Surrogate-model predictions

estimated r2SCAN+rVV10 predicts that Pm-3m Na3OCl(110) on F-43m CdSe(110) has a work of separation of 0.98 J/m².
estimated r2SCAN+rVV10 gives Fm-3m Pd(111) on Fd-3m ZrMo2(100) a work of separation of 5 J/m².
estimated r2SCAN+rVV10 predicts that AgScSe$_2$(0001) with a Zr$_5$Ge$_3$(0001) overlayer (remark: this method failed a lab check: work of separation) has a work of separation of 2.51 J/m².
estimated r2SCAN+rVV10 gives ZnGeAs$_2$(110) with a Ni$_2$In$_3$(10$\bar{1}$0) overlayer (remark: this method failed a lab check: work of separation) a work of separation of 1.63 J/m².
estimated r2SCAN+rVV10 gives Ge(111) with an AuBr(001) overlayer a work of separation of 0.41 J/m².
estimated r2SCAN+rVV10 gives Co$_2$B(110) with a Fe(110) overlayer a work of separation of 4.75 J/m².
estimated r2SCAN+rVV10 predicts that Pnma YF3(010) on Pm-3m TlCl(110) has a work of separation of 0.29 J/m².
estimated r2SCAN+rVV10 predicts that Fm-3m NdSe(100) on Pnnm CaCl2(010) (remark: this method failed a lab check: work of separation) has a work of separation of 0.57 J/m².
estimated r2SCAN+rVV10 gives P4132 Ta3Al2C(100) on Ia-3 Sc2O3(100) (remark: this method failed a lab check: work of separation) a work of separation of 2.57 J/m².
estimated r2SCAN+rVV10 gives BiOF(001) with a ZrGe$_2$(001) overlayer (remark: this method failed a lab check: work of separation) a work of separation of 1.02 J/m².
estimated r2SCAN+rVV10 gives ZrB$_{12}$(110) with a Zr$_3$Ge(100) overlayer a work of separation of 4.98 J/m².
estimated r2SCAN+rVV10 gives SrPd$_2$(111) with an Ir(111) overlayer a work of separation of 3 J/m².
estimated r2SCAN+rVV10 gives Bi$_2$O$_3$(010) with a Ta$_2$O$_5$(100) overlayer a work of separation of 0.65 J/m².
estimated r2SCAN+rVV10 gives I4/mcm Ir3Si(101) on Pnma PbBr2(001) (remark: this method failed a lab check: work of separation) a work of separation of 1 J/m².
estimated r2SCAN+rVV10 predicts that ScF$_3$(100) with a BaNbO$_3$(100) overlayer (remark: this method failed a lab check: work of separation) has a work of separation of 0.91 J/m².
estimated r2SCAN+rVV10 gives the RuAl(110)/WSi-ended W$_5$Si$_3$(110) interface (remark: this method has passed no lab check, and failed one on pairs that react) a work of separation of 4.78 J/m².
estimated r2SCAN+rVV10 gives TiSi(110) with an AuZn(100) overlayer a work of separation of 2.33 J/m².
estimated r2SCAN+rVV10 gives InGaP$_2$(100) [zincblende (110)] with a PtP$_2$(110) overlayer a work of separation of 1.95 J/m².
estimated r2SCAN+rVV10 predicts that DyH$_2$(111) with a Nb$_2$GaC(0001) overlayer has a work of separation of 2.58 J/m².
estimated r2SCAN+rVV10 gives I4/mmm TiAl3(001) on Cc Cu2SiS3(010) (remark: this method failed a lab check: work of separation) a work of separation of 1.95 J/m².
estimated r2SCAN+rVV10 predicts that Fm-3m Cu(111) on Pnma Ca3SiO(110) (remark: this method failed a lab check: work of separation) has a work of separation of 1.8 J/m².
estimated r2SCAN+rVV10 gives PbCl$_2$(100) with a CaBr$_2$(010) overlayer a work of separation of 0.3 J/m².
estimated r2SCAN+rVV10 predicts that hexagonal CdS(10$\bar{1}$0) with a Li$_3$N(10$\bar{1}$0) overlayer has a work of separation of 1.06 J/m².
estimated r2SCAN+rVV10 predicts that Pm-3m ZrIr3(111) on P-6m2 WC(10-10) has a work of separation of 4.95 J/m².
estimated r2SCAN+rVV10 predicts that MoO$_3$(100) with a TmAu(110) overlayer (remark: this method failed a lab check: work of separation) has a work of separation of 2.68 J/m².
estimated r2SCAN+rVV10 predicts that the Pt(001)/Sb$_2$O$_3$(100) interface (remark: this method failed a lab check: a work of adhesion's change between two substrates) has a work of separation of 0.98 J/m².
estimated r2SCAN+rVV10 predicts that YNiSb(110) with a TiB$_2$(0001) overlayer (remark: this method failed a lab check: work of separation) has a work of separation of 3.46 J/m².
estimated r2SCAN+rVV10 gives TiB(001) with a NbSb$_2$(20$\bar{1}$) overlayer a work of separation of 2.83 J/m².
estimated r2SCAN+rVV10 predicts that InSe(0001) [P$\bar{6}$m2] with a Co$_2$FeAl(111) overlayer (remark: this method failed a lab check: work of separation) has a work of separation of 1.39 J/m².
estimated r2SCAN+rVV10 predicts that Fm-3m DyH2(111) on P3121 AlAsO4(0001) (remark: this method failed a lab check: work of separation) has a work of separation of 2.16 J/m².
estimated r2SCAN+rVV10 gives cubic ZrO$_2$(111) with a KAuO$_2$(001) overlayer a work of separation of 0.29 J/m².
estimated r2SCAN+rVV10 gives LaSF(001) with a SrPd$_2$(111) overlayer (remark: this method failed a lab check: work of separation) a work of separation of 1.26 J/m².